ML estimates (not first-principles results).

Calculations on lead(110) (Fm$\bar{3}$m) grown on titanium diselenide (0001) (P$\bar{3}$m1) with ML-r2SCAN+rVV10 yield a shortest interatomic distance across the interface of 2.98 Å.

With ML-r²SCAN, we obtain for Ra$_3$Ti$_3$TeMo$_2$O$_{18}$ (P1, no. 1) a C$_{12}$ of 59 GPa.